These notes report only estimates from a machine-learned model of what the named methods would give, not calculations or measurements. Some random noise has been added.

For a complex of Mo-site Sc and Mo-site W (Sc_Mo–W_Mo) in 2H-molybdenum(IV) sulfide (P63/mmc), the ML-HSE06 hybrid DFT binding energy Eb for neutral pair from neutral constituents (energy cost of separating the pair) is about 0.5 eV.
For a system consisting of lithium in an interstitial position next to manganese in an interstitial position in antiferrodistortive TiSrO₃, the ML-HSE06 hybrid DFT binding energy (positive if they attract) (between neutral defects) is about 1.3 eV.
Note on the Nb-N pair (Nb_i–N_O) in α-quartz GeO2 (P3_121, no. 152): binding energy of the complex (positive if bound) for neutral pair from neutral constituents with ML-HSE06 hybrid DFT is 4.08 eV.
We consider a Hf–Cu defect pair (Hf_i–Cu_i) in bixbyite indium(III) oxide (Ia-3, no. 206), for which the ML-HSE06 hybrid DFT E_b for neutral pair from neutral constituents (isolated defects minus complex) is -0.27 eV.
For the Cu–C complex (Cu$_\text{i}$–C$_\text{i}$) in AlAs (aluminum arsenide), we find the ML-HSE06 hybrid DFT binding energy E$_{b}$ (energy released on pairing) for neutral defects to be 2.19 eV.
What does ML-HSE06 hybrid DFT give for the complex binding energy (> 0 is attractive) for neutral defects of S on O's site next to interstitial Nb in hexagonal La2O3 (P-3m1)? 0.5 eV.
The binding energy E_b for neutral defects (energy cost of separating the pair) that ML-HSE06 hybrid DFT assigns to a pair made of a missing Te atom and Cu replacing Zn in cubic ZnTe is 1.9 eV.
We consider the Mn–H complex (Mn<sub>In</sub>–H<sub>As</sub>) in CuAu-I ordered In<sub>0.5</sub>Ga<sub>0.5</sub>As (chemically ordered alloy), for which the ML-HSE06 hybrid DFT binding energy (positive if they attract) (between neutral defects) is -0.4 eV.
We report the ML-HSE06 hybrid DFT binding energy (positive if they attract) (between neutral defects) for the vacancy–Sb complex (Va_O–Sb_Si) in quartz (silicon(IV) oxide) (P3221, No. 154) as 3.64 eV.
